ZrSr4O6(11-20) surface (No. 167), from the bulk band edges; ML-HSE06 hybrid DFT; ionization energy: 4.81 eV
Na3BiCl6 (P42/m), (100) surface, from the bulk band edges; ML-r²SCAN+rVV10; ionization energy: 7.10 eV